These calculated values have been blurred a little, so none is exact

Calculations on a Be–C defect pair (Be$_{Ga}$–C$_{As}$) in zinc-blende gallium arsenide with approximate HSE06 yield a binding energy (positive if they attract) (Fermi level at the conduction band's bottom) of -0.67 eV.

Calculations on a N–Ti defect pair (N$_{O}$–Ti$_{In}$) in cubic indium oxide with approximate HSE06 yield a binding energy (positive if they attract) (N_O(+2) + Ti_In(+1) → N_O–Ti_In(+3)) of 0.48 eV.

With approximate HSE06, we obtain for C on N's site next to Mn on Ga's site in wurtzite GaN (P63mc) a binding energy (positive if they attract) (C_N(0) + Mn_Ga(+1) → C_N–Mn_Ga(+1)) of 1.83 eV.

With approximate HSE06, we obtain for an Al–N defect pair (Al$_{Mg}$–N$_{O}$) in rock-salt magnesium oxide a binding energy (positive if they attract) (Al_Mg(+1) + N_O(0) → Al_Mg–N_O(+1)) of 0.32 eV.

Calculations on a Ga–Ti defect pair (Ga$_{Hf}$–Ti$_{Hf}$) in HZO (Pc) (ordered alloy) with approximate HSE06 yield a binding energy (positive if they attract) (between neutral defects) of 0.34 eV.

With approximate HSE06, we obtain for a complex of vanadium incorporated on the Si sublattice and an interstitial F atom in 4H-silicon carbide a binding energy (positive if they attract) (vanadium_Si(-1) + F_i(-1) → vanadium_Si–F_i(-2)) of 0.19 eV.

Calculations on Al on Si's site next to a vacancy of N in β-Si3N4 (P63/m) with approximate HSE06 yield a binding energy (positive if they attract) (between neutral defects) of 3.51 eV.

With approximate HSE06, we obtain for a La–H defect pair (La$_{Al}$–H$_{i}$) in corundum (alumina) a binding energy (positive if they attract) (between neutral defects) of -0.12 eV.

With approximate HSE06, we obtain for an Ag–Li defect pair (Ag$_{Zn}$–Li$_{i}$) in B4 zinc oxide a binding energy (positive if they attract) (between neutral defects) of 2.33 eV.

With approximate HSE06, we obtain for a Sb–vacancy defect pair (Sb$_{Sn}$–V$_{Sn}$) in rutile tin dioxide (remark: the host may rearrange around Sb_Sn–v_Sn(0); Sb_Sn–v_Sn can rearrange into a lower defect; the host may rearrange around v_Sn(-1); v_Sn can rearrange into a lower defect) a binding energy (positive if they attract) (Sb_Sn(+1) + v_Sn(-1) → Sb_Sn–v_Sn(0)) of 1.26 eV.

Calculations on a Sn–O defect pair (Sn$_{Si}$–O$_{i}$) in quartz (silica) (P3$_{2}$21) with approximate HSE06 yield a binding energy (positive if they attract) (Sn_Si(0) + O_i(0) → Sn_Si–O_i(0)) of 0.02 eV.

Calculations on a C–Zn defect pair (C$_{Si}$–Zn$_{Si}$) in c-silicon with approximate HSE06 yield a binding energy (positive if they attract) (C_Si(0) + Zn_Si(-1) → C_Si–Zn_Si(-1)) of 0.54 eV.